Surrogate-model predictions

Calculations on As migration by the interstitial mechanism in GeO2 (P42/mnm) (rutile, charge +3) with surrogate r2SCAN yield a migration barrier of 2.12 eV.
With ML-predicted HSE06, we obtain for a complex of calcium substituting for tin and a Cu_Sn substitution in rutile SnO2 a binding energy (positive if they attract) (Ca_Sn(-1) + Cu_Sn(-1) → Ca_Sn–Cu_Sn(-2)) of 0.8 eV.
With ML-HSE06, we obtain for a single Ga atom replacing Si and the Pd-on-Si substitution side by side in diamond cubic Si a binding energy (positive if they attract) (Ga_Si(-1) + Pd_Si(+2) → Ga_Si–Pd_Si(+1)) of 1.2 eV.
With ML-estimated HSE06, we obtain for the Cu interstitial immediately neighbouring B at a site normally held by Hf in m-HfO2 (remark: shallow levels aren't counted) a -2/-3 level below the conduction band minimum of 0.1 eV.
Calculations on N at a F site beside a Ga_F substitution in fluorite CaF2 with surrogate HSE06 (remark: shallow levels aren't counted) yield a transition level above valence band (+2/+1) of 4.4 eV.
With estimated HSE06, we obtain for a complex of N occupying one B site and the Na_B substitutional defect at nearest-neighbour separation in h-BN a binding energy for E_F pinned at the conduction band's bottom of 0.98 eV.
With surrogate r2SCAN, we obtain for C_i [-2] in zinc-blende InP a diffusion barrier of 1.38 eV.
With surrogate HSE06, we obtain for substitutional B on the Zn site next to a single Zn vacancy in wurtzite ZnO (P63mc) (remark: shallow levels aren't counted) a +1/0 level, VBM-referenced of 0.4 eV.
With surrogate HSE06, we obtain for a single Zr atom replacing W paired with O on the Se sublattice at nearest-neighbour distance in 2H-WSe2 a binding energy (positive if they attract) (O_Se(0) + Zr_W(0) → O_Se–Zr_W(0)) of 0.62 eV.
With estimated HSE06, we obtain for Ga replacing an As atom beside a C atom occupying an As site in cubic GaAs (remark: shallow levels aren't counted) a transition level above valence band (-2/-3) of 1.07 eV.
With estimated r2SCAN, we obtain for As substituting O and migrating via a O vacancy in the -1 charge state in θ-Al2O3 a migration barrier of 4.14 eV.
With ML-estimated r2SCAN, we obtain for mobile interstitial Cd in the +2 charge state in 4H-SiC a diffusion barrier of 1.35 eV.
Calculations on vanadium interstitial migration in IGZO (InGaZnO4) (P2/m, #10) (ordered crystalline, charge state +2) with surrogate r2SCAN meta-GGA yield a migration barrier of 1.1 eV.
Calculations on Fe in interstitial configuration in the +3 charge state in zinc-blende ZnTe with ML-estimated r2SCAN yield an activation energy for migration of 0.72 eV.
With ML-estimated HSE06, we obtain for the Be_W-Mo_W complex in bulk 2H-WS2 (remark: shallow levels aren't counted) a E(0/-1) − E_VBM of 0.27 eV.
Calculations on an As atom occupying an O site paired with a N interstitial in α-quartz SiO2 with ML-predicted HSE06 yield an energy gain upon As_O(0) + N_i(0) → As_O–N_i(0) of 2.62 eV.
Calculations on the Mo vacancy adjacent to Br at a site normally held by S in bulk 2H-MoS2 with ML-HSE06 (remark: shallow levels aren't counted) yield a ε(-1/-2) above the valence band maximum of 1.02 eV.
With surrogate HSE06, we obtain for B at a Zr site next to a Nb_Zr substitution in monoclinic ZrO2 (remark: shallow levels aren't counted) a transition level above valence band (-2/-3) of 5.14 eV.
With ML-HSE06, we obtain for Ca substituting for Ga next to one La atom in place of a host Ga atom in β-Ga2O3 (remark: shallow levels aren't counted) a E_C − ε(0/-1) of 3.15 eV.
Calculations on the nearest-neighbour pair of Na on the Zn sublattice and interstitial Li in zinc-blende ZnS with ML-estimated HSE06 yield a binding energy of the neutral pair of 4.01 eV.
Calculations on barium in place of one gallium atom paired with substitutional sulfur on the nitrogen sublattice in wurtzite GaN with ML-estimated HSE06 yield a reaction energy gain for Ba_Ga(+1) + S_N(+1) → Ba_Ga–S_N(+2) of -0.06 eV.
With surrogate r2SCAN, we obtain for interstitial C [0] in Si2N2O (orthorhombic) a migration barrier of 1.92 eV.
Calculations on migration of interstitial Pd in AlAs (F-43m) (zinc-blende, charge +1) with ML-HSE06 yield a migration energy of 0.42 eV.
With ML-predicted HSE06, we obtain for Be on Si's site next to Ti on Si's site in β-Si3N4 a binding energy (positive if they attract) (Be_Si(-2) + Ti_Si(0) → Be_Si–Ti_Si(-2)) of 0.31 eV.